Estimated by a model fitted to DFT

* Pt₂Te₃(0001) grown on Nb₃Ge(100): surrogate r2SCAN+rVV10 work of interfacial separation 2.14 J/m²
* PtSi(111) (MnP structure)/Ce(001) interface: surrogate r2SCAN+rVV10 (remark: this method has passed no lab check, and failed one on pairs that react) work of separation (WoS) 3.36 J/m²